Neural-network predictions for possibly hypothetical materials (not simulated directly)

[an ML model of the study of a defect (r²SCAN, against HSE06's band edges)] Ge1 O6 Sr2 Zr1 (I4/m, no. 87), Zn_i center (remark: further charges may be stable): defect formation energy E_f (EF at midgap, most favorable chemical potentials) = 4.13 eV